Source of all values: a machine-learned model estimating the named method's output, not calculations or measurements. Some random noise has been added.

The estimated HSE06 value of the pair binding energy (neutral charge states, negative if unbound) for the As_O substitutional defect and a single Zn atom replacing Si in adjacent positions in the hafnon, HfSiO4 lattice is 4.2 eV.
For Rh(001) on bixbyite-type In2O3(110) with Cl at 3/4 monolayer coverage between them (remark: not checked against measurements), the estimated r2SCAN relaxed film-substrate work of separation is 0.3 J/m2.
Note on amorphous Tm0.9Zn0.1O1.45 on Ge(001) with a substitutional P atom at the interface (remark: an idealized interface; a learned potential made the glass): dopant segregation energy (best interface site relative to the semiconductor interior, negative if the interface is preferred) with estimated r2SCAN is -2.89 eV.
Question: For an interface holding 12.0 atoms/nm² of F between NiAl(110) and HfN(001) (rock salt structure) (remark: not checked against measurements), what is the interfacial work of separation in estimated r2SCAN? Answer: 0.3 J/m2.
For the complex formed when the Al_i defect joins a monovacancy with one Se substituted in its first shell in Ge (Fd-3m), we find the estimated HSE06 attachment energy (one extra neutral interstitial joining a neutral cluster, positive if bound) to be 4.97 eV.
In the case of H substituting for Si in the first coordination shell of one Cu atom in an interstitial position in SiGe (remark: all defects neutral), the pair binding energy from estimated HSE06 is 2.50 eV.
